1. amorphous Zn63W8S29: ML-r²SCAN with HSE06's shift (remark: a learned potential made the glass; this method failed a lab check) predicted Tauc gap 1.84 eV
2. 48.8HfO2-15.6La2O3-26.2TiO2-9.4Al2O3 glass (mol%): ML-r²SCAN with HSE06's shift (remark: a learned potential made the glass; this method failed a lab check) predicted Tauc gap 4.53 eV
3. 49.4TiO2-35.6SiO2-14.9Al2O3 glass (mol%): ML-r²SCAN with HSE06's shift (remark: a learned potential made the glass; this method failed a lab check) predicted Tauc gap 4.37 eV
4. amorphous Hf38Zr31Y31 oxide: ML-r²SCAN with HSE06's shift (remark: a learned potential made the glass; this method failed a lab check) predicted Tauc gap 5.30 eV
5. 23.6Ta2O5-19.5La2O3-37.4GeO2-19.5Nb2O5 glass (mol%): ML-r²SCAN with HSE06's shift (remark: a learned potential made the glass; this method failed a lab check) predicted Tauc gap 4.63 eV
6. amorphous Ta72Si28 oxide: ML-r²SCAN with HSE06's shift (remark: a learned potential made the glass; this method failed a lab check) predicted Tauc gap 4.87 eV
7. 58.2ZrO2-23.4Ga2O3-18.4Ta2O5 glass (mol%): ML-r²SCAN with HSE06's shift (remark: a learned potential made the glass; this method failed a lab check) predicted Tauc gap 4.94 eV
8. 97HfO2·3SiO2 glass: ML-r²SCAN with HSE06's shift (remark: a learned potential made the glass; this method failed a lab check) predicted Tauc gap 5.50 eV